Approximate values: calculated results with some random noise added.

The value we adopt for the approximate DFT-r2SCAN segregation energy at the most favorable site of S-doped Ti at 600 K is -1.15 eV.
The value we adopt for the approximate DFT-r2SCAN segregation energy at the most favorable site of Ca in Cu at 550 K is -1.46 eV.
For a system consisting of Hg in Al at 500 K, the approximate DFT-r2SCAN segregation energy at the most favorable site is about -0.62 eV.
Note on Ca-doped W at 700 K: segregation energy at the most favorable site with approximate DFT-r2SCAN is about -2.12 eV.
Question: For Au in Pd at 800 K, what is the segregation energy at the most favorable site in approximate DFT-r2SCAN? Answer: about -0.21 eV.
The segregation energy at the most favorable site that approximate DFT-r2SCAN assigns to Na in Ag at 500 K is -0.3 eV.
Q: What is the approximate DFT-r2SCAN segregation energy at the most favorable site for Ir-doped Cu at 750 K? A: about -0.64 eV.
The table lists the approximate DFT-r2SCAN segregation energy at the most favorable site for Li in Pd at 800 K as 0.0 eV.
